According to ML-r²SCAN, quasi-harmonic to first order, La1 Sc1 Y1 (#129) has a mean linear thermal expansion at 300 K by r2SCAN of 11 10⁻⁶/K.

According to ML-r²SCAN+rVV10, La1 Na1 Pb2 S4 (#139) has an electron effective mass of 0.23 electron masses.

According to ML-HSE06 with spin–orbit coupling, In0.75Ga0.25As0.625P0.375/In0.4375Ga0.5625As0.75Sb0.25 on In0.75Al0.25As(001) (remark: this method failed a lab check) has an electron barrier from the first layer into the second of 0.0 eV.

At the ML model of the study of a defect (r²SCAN, against HSE06's band edges) level, P substituting for S (P_{S}) in Al1 Cu1 S1 Se1 (#24) (remark: further charges may be stable) shows a defect's formation energy in mid-gap, under the growth that favours it of 0.6 eV.

According to ML-r²SCAN+rVV10, amorphous Al56N44 (density 2.518 g/cm³) (remark: a learned potential made the glass) has a formation energy of -1.4 eV/atom.

At the ML-r²SCAN level, amorphous Ge31As23Te39S7 (remark: a learned potential made the glass) shows a static dielectric constant of 21.

At the ML-r²SCAN+rVV10 level, SiO2–GeO2–Y2O3 glass (88.2 mol% SiO2, 9.2 mol% GeO2, 2.6 mol% Y2O3) (remark: a learned potential made the glass) shows a formation energy of -2.9 eV/atom.

According to ML-r²SCAN+rVV10 with HSE06 band edges, a Cu(111) coating on LiNbO3(11−20) (lithium niobate structure) has an electron barrier of 0.8 eV.

At the ML-r²SCAN+rVV10 level, CoSi2Te6 (Fmm2) shows a formation energy of 0.0 eV per atom.

According to ML-r²SCAN, As3 O12 Rb1 Th2 (#15) has a bulk modulus of 89 GPa.

At the ML-r²SCAN level, an Al24 Fe1 Ga7 N32(40-1) slab (#8) (from the bulk band edges) shows an ionization energy of 5.6 eV.

At the ML-r²SCAN+rVV10 level, Ge3H3F3N4 (P21/c) shows a hole mass of 2.9 m_e.

At the ML-r²SCAN+rVV10 level, a Rh(001) coating on MoB2(10−14) (rhombohedral MoB2 structure) (remark: this method failed a lab check) shows a work of separation of 4.7 J/m².

At the ML-r²SCAN level, Sc6AgPb (P-6m2) shows a formation energy of -0.2 eV per atom.

According to ML-r²SCAN+rVV10, Fd-3m NdMg2(100) on P42/mnm MgSb2O6(100) (remark: this method failed a lab check) has a work of separation of 4.3 J/m².

At the ML-r²SCAN level, Be1 Lu1 O4 Y1 (#62) (temperature: 300) shows a mean lattice thermal conductivity with one isotope of each element at 300 K by the Boltzmann equation in r2SCAN of 6 W/(m K).